Surrogate-model predictions

Task: estimate the ML-estimated hybrid DFT (HSE06) result for Ca_Sc-Cd_Sc in cubic Sc2O3 (remark: shallow levels aren't counted).
Answer: transition level above valence band (+1/0) 0.53 eV

Task: estimate the ML-hybrid DFT (HSE06) result for S_O-O_i in hexagonal La2O3 (P-3m1) (remark: shallow levels aren't counted).
Answer: transition level above valence band (+4/+2) 1.76 eV

Task: estimate the ML-predicted hybrid DFT (HSE06) result for Sc_Hf-Se_O in ferroelectric orthorhombic HfO2 (remark: shallow levels aren't counted).
Answer: transition level above valence band (+7/+5) 0.64 eV

Q: What does ML-estimated hybrid DFT (HSE06) give for Li_Ga-V_Ga in wurtzite GaN (P63mc) (remark: shallow levels aren't counted)?
A: The transition level above valence band (-2/-3) is 2.37 eV.

Task: estimate the estimated hybrid DFT (HSE06) result for In on Si's site next to Sn on Hf's site in HfSiO4 (I41/amd) (remark: shallow levels aren't counted).
Answer: transition level above valence band (0/-1) 0.84 eV

Task: estimate the ML-predicted hybrid DFT (HSE06) result for Se_O-V_Zr in ordered Hf0.5Zr0.5O2 (Pc) (an ordered alloy) (remark: shallow levels aren't counted).
Answer: transition level above valence band (+4/+2) 1.63 eV

Task: estimate the estimated hybrid DFT (HSE06) result for As on Zr's site next to Sr on Zr's site in monoclinic ZrO2 (P21/c) (remark: shallow levels aren't counted).
Answer: transition level above valence band (-3/-5) 4.99 eV

Q: What does ML-hybrid DFT (HSE06) give for Ba_Y-H_i in cubic Y2O3 (remark: shallow levels aren't counted)?
A: The transition level above valence band (+1/0) is 0.58 eV.